Estimates, from a fitted model

For each compound: ML-estimated band gap [electron volts]; ML-estimated thermal conductivity k [W/(m K)]; ML-estimated volume per atom [Å^3]
Gd1 Rb1 S3 Zn1 = 3.62 1.3 25.6
Cu3B7ClO13 = 3.47 10 9.01
Ba4As2(Se2O7)3 = 4.45 1.2 16.21
YbP0.75Nb0.25O4 = 4.20 3.7 11.94
Na1 Se3 Sm1 Zn1 = 2.39 1.2 25.4
Cs2Ga0.04Dy0.96Cu3Te4 = 1.27 0.68 30.3
Bi1 Cu1 F2 S1 = 1.54 0.9 16.13
Mg15 Na3 P3 S2 Se22 = 2.65 1.1 23.8
TbAg3Te2.94Se0.06 = 0.61 0.39 26.7
H2 S13 Sn6 = 2.10 1.3 22.8
Cu2S0.75Se0.25O3 = 2.84 1.3 12.57
K2B8Se13 = 2.68 2.8 22.9
Eu1 O4 Pr2 = 2.01 2.2 15.98
Cs0.4Rb0.6ZrCuS3 = 1.45 0.9 23.0
Li16 N8 Nb2 Te1 = 2.90 3.2 10.92
Sr2La2O5 = 5.04 1.6 16.98
Sr0.25Ca0.75O (space group Fm-3m) = 6.22 8 14.66
O1 Sb1 Se2 Tb1 = 0.86 1.5 22.2
TiTl0.94K0.06S2 = 0.95 1.5 21.5
Ga1.97Tb0.03O3 = 5.03 9 10.46
Gd0.97O8P2TbY0.03 = 7.50 4.7 12.26
Cd2 O7 Se2 (space group Fd-3m) = 4.01 2.2 13.71
SiOs0.02Ru0.98Sb = 0.58 7.9 17.75
Cu1.77Ni0.15O0.78N0.3 = 1.69 1.9 12.06
Ba2 In1 S5 Y1 = 2.98 1.0 26.6
Eu3 Li2 Se8 Sn2 = 1.64 1.1 26.7
Hf1 Na1 Se4 Y1 = 1.86 1.4 26.6
Bi1 Nb2 Nd1 O8 (space group I4_1/amd) = 3.39 1.5 13.74
F4 La1 N1 Sr2 = 3.36 1.7 16.65
Li1.8Na0.2In2SiS6 = 3.58 1.8 22.2
BaZr0.6Hf0.4N2 = 1.95 3.2 17.82
O6 Se1 Sr2 Zn1 = 3.85 2.4 12.02